Estimates, from a fitted model

# ML-estimated modulus of rigidity [GPa]; ML-estimated formation energy [eV/atom]
Ga0.97Sn0.03 is 26.6 -0.04
SnNi2Cl2 (tin nickel chloride) is 20.4 -0.71
BaGd2Al2O7 (barium gadolinium aluminum oxide) (space group I4/mmm) is 100 -3.61
La1.98Pr0.02C2.566 (lanthanum praseodymium carbide) is 38.9 -0.36
Rb2Si4O9 is 54 -2.99
Al3TmC3 (aluminum thulium carbide) is 131 -0.51
Ga6As (gallium arsenide) is 33.3 -0.09
Ni-Al-Y-Ta compound Ni3.04Al0.88Y0.016Ta0.064 is 80 -0.40
Ni-Tl-Y compound NiTlY4 is 26.8 -0.40
CrSn is 47.0 0.00
Na0.9Fe0.96Sn1.1O4 (sodium iron tin oxide) (space group Pnma) is 70 -1.88
La2CuGe6 (lanthanum copper germanide) (space group Amm2) is 42.2 -0.55
Sc2As3 is 50.0 -1.06
CrIrPd is 118 -0.10
Na2ZnPBr7 is 5.8 -1.10
CaHg2Te2 (space group P4/nmm) is 15.3 -0.70